# Learned estimates of DFT results for materials that may not exist

When Bi2Te3O12 in C2/c is calculated with ML-r2SCAN, the predicted band gap is 2.75 eV.